| Crystal | Symmetry | System | Method | Antisite pair formation energy (nearby sites) [eV] |
|---|---|---|---|---|
| CsZn₄(BO₃)₃ | P2/c, #13 | B and Zn on each other's sites, charge: 0 | ML-r²SCAN | 2.05 |
| Mn₂CoCu₂NiO₆ | P-1, #2 | Ni and Co on each other's sites, charge: 0 | ML-r²SCAN | 0.01 |
| ScPd₂Ge | Fm-3m, #225 | Ge and Sc on each other's sites, charge: 0 | ML-r²SCAN | 1.23 |
| YCuSi | P4/nmm, #129 | Cu and Y on each other's sites, charge: 0 | ML-r²SCAN | 4.16 |
| Ni₆Zn₂B | Fm-3m, #225 | B and Ni on each other's sites, charge: 0 | ML-r²SCAN | 2.47 |
| La18P6C2N | P21/c | La and P on each other's sites, charge: 0 | ML-r²SCAN | 3.20 |
| HgZnTe₂ | R3m, #160 | Zn and Hg on each other's sites, charge: 0 | ML-r2SCAN+rVV10 | -0.02 |
| Fe₆Co₉Te₂Ir₃Pt₄ | R-3m, #166 | Co and Pt on each other's sites, charge: 0 | ML-r²SCAN | -0.03 |
| Y2Ga3Ge2 | C2/m | Ga and Y on each other's sites, charge: 0 | ML-r²SCAN | 2.56 |
| Na₂Si₂O₅ | P-1, #2 | Si and O on each other's sites, charge: 0 | ML-r²SCAN | 8.69 |
| LaNbNi₄ | F-43m, #216 | La and Nb on each other's sites, charge: 0 | ML-r²SCAN | 0.36 |
| Ni5B2 | C2/c | B and Ni on each other's sites, charge: 0 | ML-r²SCAN | 2.83 |
| SmNb₃ | Cmcm, #63 | Sm and Nb on each other's sites, charge: 0 | ML-r2SCAN+rVV10 | 1.13 |
| Y2ZnGe2 | C2/m | Zn and Ge on each other's sites, charge: 0 | ML-r²SCAN | 0.99 |
| Tc6GaPt | P4/mmm | Ga and Pt on each other's sites, charge: 0 | ML-r²SCAN | 0.10 |
| ScTi₂AlC | P4/mmm, #123 | Al and C on each other's sites, charge: 0 | ML-r²SCAN | 4.92 |
| Sr2Pd4CoSb3 | P-4m2 | Co and Pd on each other's sites, charge: 0 | ML-r²SCAN | 0.25 |
| Ni₇Pt | R-3m, #166 | Pt and Ni on each other's sites, charge: 0 | ML-r²SCAN | -0.09 |
| K₂ZnGeS₄ | I-4, #82 | K and Zn on each other's sites, charge: 0 | ML-r²SCAN | 2.61 |
| AuSnTe | P213 | Sn and Te on each other's sites, charge: 0 | ML-r2SCAN+rVV10 | 0.60 |
| LiNi₂Si | Fm-3m, #225 | Si and Ni on each other's sites, charge: 0 | ML-r²SCAN | 1.86 |
| SrRh₂Si₂ | P2₁/c, #14 | Rh and Si on each other's sites, charge: 0 | ML-r²SCAN | 3.38 |
| La₃SbO₇ | Cmcm, #63 | Sb and La on each other's sites, charge: 0 | ML-r²SCAN | 2.73 |
| PuPdSi₃ | I4mm, #107 | Si and Pd on each other's sites, charge: 0 | ML-r²SCAN | 0.94 |